{"compound": "orthorhombic La3LuO6", "space_group": "Cmc2_1", "system": "F substitutional on O", "method": "ML-HSE", "remark": "further charges may be stable", "(+/0) defect level above the top of the valence band [eV]": 4.81}
{"compound": "orthorhombic CsYZnTe3", "space_group": "Cmcm", "method": "ML-r²SCAN+rVV10", "average electron effective mass [m0]": 0.53}
{"compound": "CuAu(101) in contact with wurtzite-type ZnO(11−20)", "method": "ML-r²SCAN+rVV10 with HSE06 band edges", "n-type SBH [eV]": 0.38}
{"compound": "BaAl2O4(0001)/MgO2H2(0001) interface", "method": "ML-r²SCAN+rVV10 with HSE06 band edges", "VBO (BaAl2O4 − MgO2H2) [eV]": 0.95}
{"compound": "Y2PtZn", "space_group": "Amm2", "method": "ML-r²SCAN", "plasma energy [eV]": 3.70}
{"compound": "tetragonal RbTl(SeH)2", "space_group": "I4/m", "method": "ML-r²SCAN+rVV10", "hole effective mass [m0]": 0.81}
{"compound": "indium-titanium-antimony metallic glass (33 at.% In, 30 at.% Ti and 37 at.% Sb)", "method": "ML-r²SCAN with HSE06's shift", "remark": "a learned potential made the glass; this method failed a lab check", "predicted Tauc gap [eV]": 1.38}
{"compound": "triclinic ScPSe2O2", "space_group": "P-1", "system": "(0 0 1)-oriented surface, from the bulk band edges", "method": "ML-r²SCAN+rVV10", "IP [eV]": 6.37}